Estimated by a model fitted to DFT

Q: What does ML-predicted r2SCAN+rVV10 give for P2$_1$/m ZrSe$_3$(001) deposited on Pnma Sb$_2$S$_3$(100)?
A: The work of separation W$_{sep}$ is 0.24 J m-2.

Q: What does ML-predicted r2SCAN+rVV10 give for R$\bar{3}$m Ti$_5$Al$_2$C$_3$(0001) deposited on R$\bar{3}$m Y$_2$C(0001)?
A: The work of separation W$_{sep}$ is 2.65 J m-2.

Q: What does ML-predicted r2SCAN+rVV10 give for Pm$\bar{3}$m PrHg(100) deposited on P6$_3$/mmc Ho(10$\bar{1}$0)?
A: The work of separation W$_{sep}$ is 2.47 J m-2.

Task: estimate the ML-predicted r2SCAN+rVV10 result for Au(001) on a HfO$_2$(101) (tetragonal zirconia type) substrate (remark: this method failed a lab check: a work of adhesion's change between two substrates).
Answer: work of separation W$_{sep}$ 0.82 J m-2

Q: What does ML-predicted r2SCAN+rVV10 give for P6$_3$/mmc Mg(10$\bar{1}$1) deposited on Pnma YCuS$_2$(100) (remark: this method failed a lab check: work of separation)?
A: The work of separation W$_{sep}$ is 0.78 J m-2.

Task: estimate the ML-predicted r2SCAN+rVV10 result for Fd-3m ZrW2(100) on P4/nmm SnO(001) (remark: this method failed a lab check: work of separation).
Answer: work of separation W$_{sep}$ 1.71 J m-2

Q: What does ML-predicted r2SCAN+rVV10 give for Fm-3m Cu(111) on P63/mmc Ta4AlC3(0001)?
A: The work of separation W$_{sep}$ is 4.21 J m-2.

Task: estimate the ML-predicted r2SCAN+rVV10 result for Im-3m Mo(100) on P63/mmc Sr(10-10).
Answer: work of separation W$_{sep}$ 1.81 J m-2